compound & symmetry & method & result \\
\hline
Gd3FeMgS7 & P63 & ML-r2SCAN & hole mass 1.92 m_e \\
Ta3Nb4Mo4 & P6mm & ML-r2SCAN & formation energy -0.09 eV/atom \\